# Output of a DFT surrogate for known or invented materials (not simulated directly)

According to ML-DFT-r2SCAN, Li2PbO6H6 (P2_1/c) has a Debye temperature of 382 K.
At the ML-DFT-r2SCAN level, LaRhGa (I41md) shows an elastic constant (C11) of 108 GPa.